# A fitted model's guesses for real and hypothetical materials (not simulated directly)

| compound | symmetry | theory | lowest plasmon energy [eV] |
|---|---|---|---|
| Li2Rh2Zn3 | C2/m | ML-r²SCAN | 12.1 |
| LuCoC | P4/mmm | ML-r²SCAN | 16.6 |
| Sr4HfZn10In8Sn2 | P-4m2 | ML-r²SCAN | 11.6 |
| Ti5SiRh4 | P4/mmm | ML-r²SCAN | 12.9 |
| Pt9ZnSb2 | P4/mmm | ML-r²SCAN | 21.3 |
| Ba5H4S2 | R-3m | ML-r2SCAN+rVV10 | 2.1 |
| AgPd2Se3 | P-3m1 | ML-r²SCAN | 17.2 |
| Pr5Ca3Ta2 | I213 | ML-r²SCAN | 10.7 |
| Fe3Sb2 | P-4m2 | ML-r²SCAN | 17.4 |
| MnRh5Ge2 | I4/mmm | ML-r²SCAN | 20.2 |
| CaBi4Se5 | I4/m | ML-r2SCAN+rVV10 | 5.1 |
| La2Ni4AlGa3 | P-4m2 | ML-r²SCAN | 13.5 |